formula, space group, system, method, vacuum work function [eV]
Zr₃Si₂, "R3̄m, no. 166", (0001) surface plane, ML-r2SCAN, 3.74
HfZnCo4Pd10, P4/mmm, (110) surface, ML-r2SCAN, 4.65
W₂PtZnGa₂, "P3̄m1, no. 164", (0001) surface plane, ML-r2SCAN, 4.62
Lu₃ZrC₃, "I4₁32, no. 214", (111) surface plane, ML-r2SCAN, 3.08
CrV3Cl6, R-3, (11-20) surface, ML-r2SCAN, 4.56
Pd3Be, P63/mmc, (0001) surface, ML-r2SCAN, 5.04
Ge₅Te₂, "C2/m, no. 12", (201̄) surface plane, ML-r2SCAN+rVV10, 4.59
PdIn, "I4₁/a, no. 88", (130) surface plane, ML-r2SCAN, 4.39
RbBi2, P4/nmm, (001) surface, ML-r2SCAN+rVV10, 1.80
Zr12SbAs3Ir2, Cm, (001) surface, ML-r2SCAN, 3.46
Na₃Mo₁₀S₁₆, "I4/mmm, no. 139", (101) surface plane, ML-r2SCAN+rVV10, 4.45
Ba4Mg7In7IrPd, Cmm2, (113) surface, ML-r2SCAN, 3.26
Zr₃TaC₄, "R3̄m, no. 166", (101̄4) surface plane, ML-r2SCAN, 3.65
LaZrScTaTi₂Al₂, "P4/mmm, no. 123", (103) surface plane, ML-r2SCAN, 3.57
DyPt₂In, "P6₃/mmc, no. 194", (101̄0) surface plane, ML-r2SCAN, 3.88
Fe₄Te, "P4₁2₁2, no. 92", (001) surface plane, ML-r2SCAN, 4.22
Ta2PdS6, P6/m, (11-20) surface, ML-r2SCAN+rVV10, 5.85
Si₈O₃N, "P2/m, no. 10", (201̄) surface plane, ML-r2SCAN, 5.02
ThIr₃Si₂, "C2/m, no. 12", (001) surface plane, ML-r2SCAN, 3.21
CsLu₃Cr₃Si₂₀, "P4₂/mmc, no. 131", (110) surface plane, ML-r2SCAN, 3.82
MgCoSb4Pd4Pb, Pc, (010) surface, ML-r2SCAN, 4.44
HfAl₇, "P4/mmm, no. 123", (211) surface plane, ML-r2SCAN, 4.16
CaMgSb₂, "I4/mmm, no. 139", (101) surface plane, ML-r2SCAN+rVV10, 4.16
Co₃NiPt₅, "I4mm, no. 107", (100) surface plane, ML-r2SCAN, 4.86
Ca₉La₃Tl₂In₆, "P4/mbm, no. 127", (201) surface plane, ML-r2SCAN, 3.08
Ti₆HgN₂O₃, "P3̄m1, no. 164", (213̄0) surface plane, ML-r2SCAN, 3.27
TiZn2Ag, F-43m, (100) surface, ML-r2SCAN, 4.29
Ho₄NbN₄, "P4/nmm, no. 129", (112) surface plane, ML-r2SCAN, 2.53
Ti6CuTeSe, P4/mmm, (101) surface, ML-PBEsol, 3.67
ThHf2Fe9, R3m, (11-20) surface, ML-r2SCAN, 3.86
Y₅AsS₄, "Immm, no. 71", (103) surface plane, ML-r2SCAN, 2.46
Ni₂AsP, "P2₁/c, no. 14", (100) surface plane, ML-r2SCAN, 5.05